Surrogate-model predictions for known or invented materials

compound & functional & remark & result \\
\hline
amorphous silicon aluminum lanthanum oxide (Al/(Si+Al+La) = 0.39, La/(Si+Al+La) = 0.15) & ML-r²SCAN & a learned potential made the glass & estimated E_gap (incl. tail states) 4.30 eV \\
amorphous TiHfMgON (14.4 at.% Ti, 13.7 at.% Hf, 8.9 at.% Mg, 58.6 at.% O and 4.4 at.% N) & ML-r2SCAN+rVV10 & a learned potential made the glass & energy of formation ΔEf -3.28 eV per atom \\
amorphous Fe-P-Ga (25 at.% P and 3 at.% Ga, balance Fe) & ML-r²SCAN & a learned potential made the glass & energy of formation ΔEf -0.15 eV per atom \\
Fm-3m Pt(110) on Pnma TiSi(210) & ML-r2SCAN+rVV10 & this method failed a lab check & ideal work of separation 4.67 J/m2 \\